# Approximate values from a learned model for real and hypothetical materials (not calculations)

a K2AlF5(010) slab (#63) was studied in an ML model of the study of adsorption in HSE06 (starting from r2SCAN's structures), where its ΔE_N* (HSE06) equals 3.4 eV.
Within ML-RPBE, a Zr3Ga3C5(0001) slab (#194) is found to have a RPBE ΔE_ads(*H) of -0.4 eV.
Within an ML model of the study of adsorption in HSE06 (starting from r2SCAN's structures), the (110) surface of Mg3Ni20B6 (Fm-3m) is found to have a ΔE_ads(CO) at the HSE06 level of -2.2 eV.
Within ML-RPBE, the (010) surface of NaLaRu4As4 (Cmmm) is found to have a RPBE ΔE_ads(*N) of 0.7 eV.